Machine-learning estimates for materials that may not exist.

Compound & Space group & Method & SOC-induced spin-splitting parameter α (conduction band) [eV Å] \\
\hline
Cl5CsI2 & P-1 & ML-r2SCAN + SOC & 0.0000 \\
Na2TlNpO5 & Immm & ML-r2SCAN + SOC & 0.0000 \\
C6H8BrN3O5 & P2_12_12_1 & ML-r2SCAN + SOC & 0.0703 \\
Ag2La2O2STe & P4mm & ML-r2SCAN + SOC & 0.0955 \\
Cl2GeI2Na2 & I4/mmm & ML-r2SCAN + SOC & 0.0000 \\
IMgO2Sb & Cmcm & ML-r2SCAN + SOC & 0.0000 \\
BF3 & P63/m & ML-r2SCAN + SOC & 0.0000 \\
C38H32O4Ge4 & P-1 & ML-r2SCAN + SOC & 0.0000 \\
ClMoO4Sc & C2/m & ML-r2SCAN + SOC & 0.0000 \\
Ga4O9Sr3 & P-1 & ML-r2SCAN + SOC & 0.0000 \\
CeCl6Tl2 & P2_1/c & ML-r2SCAN + SOC & 0.0000 \\
PaOI3 & C2/m & ML-r2SCAN + SOC & 0.0000 \\